Formula, Space group, System, Method, Remark, Result
BaGa₄O₁₃Pt₃, P6₃, (0001) slab, ML-DFT-r2SCAN, -, E_surf 1.21 J/m2
S₈SnV₄, R3m, "Sn–V antisite pair, charge: 0", ML-r²SCAN+rVV10, -, defect formation energy E_form of a closely spaced antisite pair 1.55 eV
ZnSTe (Te content 56.25%)/Ge (substrate: Ge(110)), -, -, ML-HSE06+SOC, this method failed a lab check, ΔE_c (second layer relative to the first layer) -0.40 eV
1L antimonene/Ru(101̄0), -, -, ML-r²SCAN+rVV10, -, unrelaxed W_sep 3.65 J/m2
In₂SeSn, I4̄2d, Se antisite on the In site (SeIn), ML-DD-RSH-CAM, further charges may be stable, (+1/0) CTL above the VBM 0.06 eV
In8Sb7P, F-43m, "In migration by the interstitial mechanism, charge: 3, path: the easiest", ML-HSE06 on a learned potential's paths, -, barrier height for migration 0.75 eV
Na₃O₃P, I4̄3m, native P interstitial (Pᵢ), ML-r²SCAN with HSE06 band edges, further charges may be stable, (+1/0) CTL above the VBM 2.34 eV
Tl impurity in Ag at T = 400 K, -, -, ML-DFT-r2SCAN, -, grain boundary segregation free energy -0.28 eV
amorphous Si63Ti20Al17 oxide, -, -, ML-r²SCAN+rVV10, a learned potential made the glass, mass density 2.53 g cm⁻³
BiY₂, I4/mmm, -, ML-r²SCAN+rVV10, -, predicted band gap E_g 0.00 eV
Al₂KMo₂O₁₁Tb, Pccm, -, ML-DFT-HSE06, 4f levels left out, predicted band gap E_g 4.57 eV
Al₂S₂Te, I4₁md, "neutral vacant Te site (VTe), Te-rich regime", ML-r²SCAN+rVV10, -, formation energy 3.07 eV
NSb₂Zr, Immm, (103) slab, ML-RPBE, -, "CO adsorption energy using the revised PBE functional of Hammer, Hansen and Nørskov -0.48 eV"
ordered In₀.₅Ga₀.₅P, R3m, Sn-on-In substitution (SnIn), ML-r²SCAN with HSE06 band edges, further charges may be stable, (+1/0) CTL above the VBM 1.50 eV
Ba₃In₄Rh₄, I4̄3m, -, ML-DFT-r2SCAN, -, plasma frequency 2.35 eV
Ag₂CuPtS₄, I4̄2m, "neutral vacant Ag site (VAg), Ag-rich regime", ML-r²SCAN+rVV10, -, formation energy 0.92 eV
1L WSi₂N₄/Ti₃C₂Cl₂, -, -, ML-r²SCAN+rVV10 with HSE06 band edges, this method failed a lab check, n-type Schottky barrier height 1.90 eV
rhombohedral RbErO₂(0001)/trigonal Sm₂O₂S(0001) heterojunction, -, -, ML-r²SCAN+rVV10 with HSE06 band edges, 4f levels left out, ΔE_v (film relative to the substrate) 3.12 eV
Mg₃Mn₂O₁₄Si₄, C2/c, -, ML-r²SCAN+U, -, G 61 GPa
TiSiO2, P63/mmc, "neutral O vacancy, O-rich", ML-DFT-r2SCAN, -, formation energy 5.07 eV
amorphous Ga₈Mg₁₉Se₇₃, -, -, an ML model of a learned potential, -, mass density 4.06 g cm⁻³
1L MoS₂/Mo(100), -, -, ML-r²SCAN+rVV10 with HSE06 band edges, this method failed a lab check, n-type Schottky barrier height 0.79 eV
beta-B₃Si, -, "vanadium-on-Si substitution, growth conditions giving the lowest defect formation energy", ML-r²SCAN with HSE06 band edges, further charges may be stable, defect formation energy with E_F halfway between the VBM and CBM 2.48 eV
Cu₁₈Gd₂S₈Si₃, I4mm, (114) slab, ML-DFT-r2SCAN, -, E_surf 0.72 J/m2